Approximate values: calculated results with some random noise added.

In approximate r²SCAN, the work of separation with slabs frozen at the interface geometry associated with the interface between Al$_3$Hf and SiO$_2$ (remark: a learned potential made the glass) is 1.36 J/m².
For the pairing energy (p-type limit, E$_F$ = E$_v$, energy released on pairing) of a nearest-neighbor Fe$_\text{Ga}$–v$_\text{N}$ pair in wurtzite GaN (#186), approximate HSE yields about 0.1 eV.
System: tellurium substituted for germanium or silicon at the interface of Si$_{0.5}$Ge$_{0.5}$ grown on Si(001) (1.69×10¹⁴ cm⁻²) (remark: the alloy is an ordered stand-in); functional: approximate r²SCAN; dopant energy at the interface relative to that in bulk Si$_{0.5}$Ge$_{0.5}$: about -0.1 eV.
Result for a nearest-neighbor La$_\text{Zr}$–W$_\text{Hf}$ pair in ZrHfO$_4$ (#7, modeled as an ordered alloy) (remark: some electrons of La_Zr–W_Hf(-4) may be the host's own; some electrons of La_Zr–W_Hf(-5) may be the host's own; La_Zr–W_Hf(-5) may not be converged), approximate HSE level, (4−/5−) defect level below the bottom of the conduction band: about -0.3 eV.
Q: What is the approximate HSE (0/2−) defect level above the top of the valence band for a nearest-neighbor H$_\text{i}$–H$_\text{i}$ pair in hexagonal La$_2$O$_3$? A: 4.1 eV.
The value we adopt for the approximate r²SCAN 3D migration energy E$_m$ (upper bound) of Ga$_\text{i}$ diffusion in wurtzite BeO (charge state +3) is about 2.39 eV.
The approximate r2SCAN+rVV10 number for the unrelaxed interfacial cleavage energy of 1L MoSSe (Se side down) in contact with Tl(10$\bar{1}$0) is 0.42 J/m².
For interfacial Sb occupying As or P lattice sites in the In$_{0.5}$Al$_{0.5}$As/InP(001) heterostructure (1.43×10¹⁴ cm⁻²), the substitutional impurity energy on the phosphorus site in the bulk region of InP, referenced to the principal interface site expected from approximate HSE is 0.01 eV.
Based on approximate r2SCAN+rVV10 with HSE06 band edges, the VBM of SnS relative to CH for monolayer CH stacked on monolayer SnS (remark: this method failed a lab check: barrier for holes) is estimated at about 1.41 eV.
We report the approximate PBE0 (0/−) defect level above the top of the valence band for a nearest-neighbor Si$_\text{Al}$–v$_\text{N}$ pair in 2H-AlN as 5.40 eV.
The predicted pairing energy (neutral pair from neutral constituents, energy released on pairing) for a nearest-neighbor P$_\text{C}$–v$_\text{C}$ pair in 4H-SiC, using approximate HSE, is about 2.16 eV.
Using approximate r²SCAN, we find that the (+/0) defect level above the top of the valence band for a nearest-neighbor S$_\text{C}$–v$_\text{C}$ pair in 4H-SiC is 1.31 eV.
For the (2+/+) defect level above the top of the valence band for a nearest-neighbor Mg$_\text{Al}$–v$_\text{Al}$ pair in sapphire (Al$_2$O$_3$) (remark: Mg_Al–v_Al(+2) can rearrange into a lower defect; the host may rearrange around Mg_Al–v_Al(+2); Mg_Al–v_Al(+1) can rearrange into a lower defect; the host may rearrange around Mg_Al–v_Al(+1); Mg_Al–v_Al can rearrange into a lower defect), the approximate HSE value is 0.5 eV.
Approximate HSE06+SOC | an amorphous Ti$_{0.50}$Si$_{0.50}$ contact on Si (sample 1) with B at void site 3 of the film, next to 1 Ti and 3 Si atoms | change in electron Schottky barrier height | -0.1 eV
Approximate HSE | substitutional Te on the N site at the AlN/GaN(0001) interface (2.85×10¹⁴ cm⁻²) | dopant energy at the interface relative to that in bulk AlN | about -1.14 eV
Q: What is the approximate r²SCAN formation energy of a vacancy for diffusion of Au-site Mg via Au vacancies in fcc Au? A: about 0.61 eV.
In the approximate HSE description of a nearest-neighbor C$_\text{S}$–v$_\text{W}$ pair in 2H-WS$_2$, the (−/2−) defect level above the top of the valence band is 0.62 eV.
